Estimated by a model fitted to DFT

hafnon (hafnium silicate), Cl at an interstitial site next to vanadium at an interstitial site; ML-estimated HSE06 (remark: shallow levels aren't counted); transition level below conduction band (+4/+3) 5.58 eV
InGaZnO4 [P2/m], nitrogen at an oxygen site next to rhenium on the gallium site, an ordered alloy; surrogate HSE06 (remark: shallow levels aren't counted); charge transition level (+2/+1) below the conduction band minimum 0.72 eV